ML-r²SCAN+rVV10 predicts that the ($\bar{2}$12) surface plane of Ba(C$_6$H$_4$Te$_2$Pa)(PaTe$_3$) in P$\bar{1}$ has an E$_{vac}$ − E$_{VBM}$ of 4.63 eV.
ML-DFT (r2SCAN) predicts that Pr4C2Cl5 in Immm has a ρ(300 K) of 155 micro-ohm cm.